Q: What does ML-hybrid DFT (HSE06) give for In2SnTe5 (indium tin telluride) (P1)?
A: The predicted band gap is 1.10 eV.

Q: What does ML-hybrid DFT (HSE06) give for Na4CoGa3S8 (sodium cobalt gallium sulfide) (R-3m)?
A: The predicted band gap is 2.00 eV.

Q: What does ML-hybrid DFT (HSE06) give for CaRe2O8 (calcium rhenium oxide) (P-3m1)?
A: The predicted band gap is 5.55 eV.

Task: estimate the ML-HSEsol result for Rb16Bi7ScCl40 (rubidium bismuth scandium chloride) (Cm).
Answer: predicted band gap 4.42 eV